Output of a DFT surrogate:

GaRh2V in Ama2 by ML-DFT-r2SCAN => G 87 GPa